ML-r²SCAN+rVV10 with HSE06 band edges gives the B2O3(01−11)–Mo(110) interface a Schottky barrier height for electrons of 3.25 eV.
ML-r²SCAN with HSE06 band edges gives a Nb6C5/β-Ga2O3(001) Schottky junction (remark: this method failed a lab check) a Schottky barrier height for electrons of 0.14 eV.
ML-r²SCAN with HSE06's shift gives amorphous Ta78Si14Zr8 oxide (remark: a learned potential made the glass; this method failed a lab check) a predicted optical band gap (Tauc) of 4.77 eV.
ML-r²SCAN+U gives the lutetium–vanadium anti-site defect pair in Lu2Ti4Mn2VO17 (P1) (charge: 0) an energy cost of swapping two nearby atoms of 1.71 eV.
ML-r2SCAN predicts that Fe3Rh4Hf (Pmmm) has a bulk modulus B_0 of 206 GPa.
ML-r²SCAN+rVV10 with HSE06 band edges predicts that antifluorite Na2Te(111) contacted by cubic AcH2(111) (remark: this method failed a lab check) has a Schottky barrier height for electrons of 0.01 eV.
ML-r2SCAN gives ScGaCO (C2) (at 300 K) a lattice contribution to thermal conductivity in the isotopically pure limit of 13.6 W/(m·K).
ML-r²SCAN+rVV10 with HSE06 band edges gives rhombohedral NaTlO2(10-14) contacted by orthorhombic AuSn4(001) (remark: this method failed a lab check) a Schottky barrier height for electrons of -0.45 eV.